Estimates for ideal, clean interfaces

| formula | functional | remark | work of separation [J/m²] |
|---|---|---|---|
| cubic V$_3$Sb (110)/tetragonal RuIn$_3$ (001) interface | surrogate r²SCAN+rVV10 | this method failed a lab check: work of separation | 3.5 |
| cubic Lu$_2$Ti$_2$O$_7$ (110)/tetragonal Ga$_2$AsP (100) [zincblende (110)] interface | surrogate r²SCAN+rVV10 | - | 0.5 |
| tetragonal VNi$_3$ (001)/trigonal CaMg$_2$N$_2$ (10$\bar{1}$1) interface | surrogate r²SCAN+rVV10 | this method failed a lab check: work of separation | 2.1 |
| cubic V$_3$Ge (111)/antifluorite Li$_2$O (111) interface | surrogate r²SCAN+rVV10 | this method failed a lab check: work of separation | 1.7 |
| I4/mmm La2O2Te(102) on I-4 ZnAl2Se4(001) | surrogate r²SCAN+rVV10 | - | 1.2 |
| Mg-terminated aluminium diboride-type MgB$_2$ (0001) covered by Rh (111) | surrogate r²SCAN+rVV10 | this method has passed no lab check, and failed one on pairs that react | 3.9 |
| cubic Ca (100)/orthorhombic PdSi (101) interface | surrogate r²SCAN+rVV10 | - | 2.1 |
| Fm-3m NiSi2(111) on P63/mmc Tl(10-11) | surrogate r²SCAN+rVV10 | - | 1.2 |
| I41/amd WB(001) on P-3m1 CaMg2As2(0001) | surrogate r²SCAN+rVV10 | this method failed a lab check: work of separation | 1.3 |
| PbFCl-type LaSF (001)/tetragonal AlInAs$_2$ (001) [zincblende (100)] interface | surrogate r²SCAN+rVV10 | - | 1 |
| fcc Au (110)/trigonal HfTe$_2$ (0001) interface | surrogate r²SCAN+rVV10 | - | 0.9 |
| orthorhombic YSi (010)/anti-ThCr2Si2-type Gd$_2$BiO$_2$ (101) interface | surrogate r²SCAN+rVV10 | - | 1.7 |